According to ML-HSE06 with spin–orbit coupling, the Si₀.₇₅Ge₀.₁₂₅Sn₀.₁₂₅/Si interface, pseudomorphic on Si₀.₆₅₆₂₅Ge₀.₃₄₃₇₅(001) (remark: this method failed a lab check) has a VBO (Si₀.₇₅Ge₀.₁₂₅Sn₀.₁₂₅ − Si) of 0.43 eV. According to ML-r2SCAN+rVV10, BL MoBr₃ (remark: this method failed a lab check) has a W_sep of 0.212 J m⁻². At the ML-r²SCAN level, Ag₃InZn₃ (space group I4mm, no. 107) shows a formation energy per atom of 0.01 eV/atom. At the ML-HSE level, Ca3Ta2O8 (space group C2/c) shows a high-frequency dielectric constant of 3.40. According to ML-r2SCAN+rVV10, a neutral sulfur vacancy defect (VS) in Ag₄₇S₂₄Sb (space group Amm2, no. 38) (S-rich) has a formation energy E_f of 1.28 eV. According to ML-r²SCAN, dilute-limit Ta incorporation in α-Al has an enthalpy of dissolution of the solute from its elemental form of -0.74 eV. According to ML-r2SCAN+rVV10, the NiAl(110)–1L HfSe₂ interface has an unrelaxed W_sep of 0.50 J m⁻². According to ML-r2SCAN+rVV10, the AuIn₂(111)–1L ZrNCl interface has an unrelaxed W_sep of 0.29 J m⁻². At the ML-r²SCAN level, non-crystalline B₃₀Ni₅₃Mo₁₀Si₇ (remark: a learned potential made the glass) shows a material density of 7.84 g/cm³. At the ML-r2SCAN+rVV10 level, Cd₁₀O₁₄S₁₁Se₇SiZn₂₀ (space group P2₁/c, no. 14) shows a formation energy per atom of -1.20 eV/atom. At the ML-r2SCAN+rVV10 level, I4/mmm TiH2(101) on P42/nmc Nb4O5(100) (remark: this method failed a lab check) shows an ideal work of separation of 2.80 J m⁻². At the ML-r2SCAN+rVV10 level, Sr2Zr3Se8 (space group C2/m) shows a hole mass of 0.91 mₑ. At the ML-r²SCAN level, glassy 41Al₂O₃–31Sc₂O₃–28La₂O₃ (mol%) (remark: a learned potential made the glass) shows a formation energy of -3.44 eV/atom. At the ML-r2SCAN+rVV10 level, the RuTe₂–1L PtS₂ interface shows an unrelaxed W_sep of 0.41 J m⁻². According to ML-r2SCAN+rVV10, glassy Al₁₂Te₈₈ (remark: a learned potential made the glass) has a formation energy of -0.02 eV/atom. According to ML-r²SCAN, a neutral Mo vacancy in MoO3 (space group I-42d) (Mo-rich) has a formation energy E_f of 11.95 eV.